These calculated values have been blurred a little, so none is exact.

If you need the binding energy Eb for neutral defects (> 0 is attractive) for a defect pair of a H interstitial and a Li atom occupying an Al lattice site in aluminum nitride (AlN), approximate hybrid DFT (HSE06) gives about 5.08 eV.
For the binding energy Eb for neutral defects (> 0 is attractive) of a defect pair of a Si atom occupying an In lattice site and a Si atom occupying a Ga lattice site in CuAu-I ordered In0.5Ga0.5As (P-4m2, an ordered alloy) (remark: Si_Ga–Si_In(+2) can rearrange into a lower defect), approximate hybrid DFT (HSE06) yields -0.30 eV.
For a defect pair of a Si atom occupying a Hf lattice site and a Si atom occupying a Hf lattice site in monoclinic hafnia, the binding energy Eb for neutral defects (> 0 is attractive) at the approximate hybrid DFT (HSE06) level of theory is 0.77 eV.
With the approximate hybrid DFT (HSE06) functional, the binding energy Eb for neutral defects (> 0 is attractive) for a defect pair of a missing O atom and a N atom occupying an O lattice site in theta-aluminum oxide works out to 1.47 eV.
If you need the binding energy Eb for neutral defects (> 0 is attractive) for a vacancy of Ge next to a vacancy of O in α-quartz GeO2 (P3121) (remark: the host may rearrange around v_Ge–v_O(0); v_Ge–v_O(0) may not be converged; v_Ge–v_O can rearrange into a lower defect; v_Ge can rearrange into a lower defect), approximate hybrid DFT (HSE06) gives 4.21 eV.
The approximate hybrid DFT (HSE06) result for the binding energy Eb for neutral defects (> 0 is attractive) of a defect pair of a Si atom occupying a Hf lattice site and an Al atom occupying a Zr lattice site in monoclinic ordered Hf0.5Zr0.5O2 (Pc, an ordered alloy) is about 0.07 eV.
With the approximate hybrid DFT (HSE06) functional, the binding energy Eb for neutral defects (> 0 is attractive) for Ca on Y's site next to F on O's site in cubic Y2O3 (Ia-3) works out to about 4.8 eV.
Approximate hybrid DFT (HSE06) predicts the binding energy Eb for neutral defects (> 0 is attractive) for Nb on Mo's site next to a vacancy of S in 2H-MoS2 (P63/mmc) to be about -0.3 eV.
As for a defect pair of a missing O atom and an Al atom occupying a Si lattice site in tetragonal hafnium silicate (HfSiO4) (I41/amd), the binding energy Eb for neutral defects (> 0 is attractive) with approximate hybrid DFT (HSE06) comes out at about 3.23 eV.
Method: approximate hybrid DFT (HSE06); property: binding energy Eb for neutral defects (> 0 is attractive); structure: a defect pair of a C interstitial and a C interstitial in silicon (Si); value: 3.37 eV.
Evaluating the binding energy Eb for neutral defects (> 0 is attractive) for a defect pair of a Zr atom occupying an Al lattice site and a Si atom occupying an Al lattice site in alpha-aluminum oxide with approximate hybrid DFT (HSE06) gives about 2.7 eV.
According to approximate hybrid DFT (HSE06), the binding energy Eb for neutral defects (> 0 is attractive) for a defect pair of a H interstitial and a Be atom occupying a B lattice site in zinc-blende boron nitride equals 5.75 eV.
